# Output of a DFT surrogate for known or invented materials

Task: estimate the ML-r2SCAN result for amorphous Mn46Hf26Co15Ti13 (remark: a learned potential made the glass).
Answer: mass per unit volume 9.05 g cm⁻³

Task: estimate the ML-r2SCAN result for Ni7PdGe8 in P-1, #2.
Answer: bare plasma frequency ω_pl 4.29 eV

Q: What does ML-r2SCAN give for V2Pd8Si in Immm?
A: The bare plasma frequency ω_pl is 2.52 eV.

Q: What does ML-r²SCAN+rVV10 give for C38H32F2N2Pb2 in P-1?
A: The conduction-band effective mass is 4.6 m0.

Q: What does an ML model of the study of a defect (r²SCAN, against HSE06's band edges) give for an interstitial fluorine atom (F(i)) in CaPb2TeO6 in P1, #1 (remark: further charges may be stable)?
A: The defect formation energy at mid-gap under the most favorable growth conditions is 0.72 eV.

Q: What does ML-G0W0 with spin-orbit coupling give for ordered GaSb0.25As0.75 in P-1, #2?
A: The estimated band gap E_g is 0.77 eV.

Task: estimate the ML-r2SCAN result for amorphous SiO2/HfO2 with a mixed-oxide dipole layer (75% Ga, 25% Ce) (remark: a learned potential made the glass; this method failed a lab check; the HfO2 is largely crystalline).
Answer: ΔVt -0.109 V

Task: estimate the ML-r²SCAN+rVV10 with HSE06 band edges result for a film of Pd(111) on SrO(001) (rock salt type).
Answer: E_c − E_F at the interface 2.85 eV

Q: What does ML-HSE06 give for CoTh(BO3)2 in Pmc2_1, #26?
A: The static ε_r is 13.8.

Q: What does ML-r²SCAN+rVV10 with HSE06 band edges give for a film of TiAl(101) on MgTiO3(10−14) (ilmenite type)?
A: The E_c − E_F at the interface is 0.79 eV.

Task: estimate the ML-r2SCAN result for Nb2B3 in Imm2, #44.
Answer: estimated band gap E_g 0.00 eV

Task: estimate the ML-r²SCAN+rVV10 with HSE06 band edges result for hexagonal AlN(10-10) on loellingite FeAs2(101), fit 2.
Answer: valence band offset (AlN relative to FeAs2) -2.09 eV